Estimated by a model fitted to DFT

* Fd-3m ScNi2(100) on Fm-3m Co2FeAl(111): ML-estimated r²SCAN+rVV10 work of interfacial separation 4.23 J/m²
* TbHg(100) on GdGaO3(100): ML-estimated r²SCAN+rVV10 (remark: this method failed a lab check: work of separation) work of interfacial separation 1.99 J/m²
* Pm-3m LaPb3(100) on P213 CoSi(100): ML-estimated r²SCAN+rVV10 work of interfacial separation 2.15 J/m²
* I-42m V3S(100) on Immm Nb3B4(001): ML-estimated r²SCAN+rVV10 work of interfacial separation 4.7 J/m²
* TiAl(001) on cubic HfO2(110): ML-estimated r²SCAN+rVV10 (remark: this method failed a lab check: work of separation) work of interfacial separation 2.63 J/m²
* Ac(110) on Ir3Si(110): ML-estimated r²SCAN+rVV10 work of interfacial separation 4.06 J/m²
* TiSi(001) on Ta(100): ML-estimated r²SCAN+rVV10 work of interfacial separation 4.21 J/m²
* C2/m TiO(001) on P63/mcm Sc5Ge3(10-11): ML-estimated r²SCAN+rVV10 work of interfacial separation 2.21 J/m²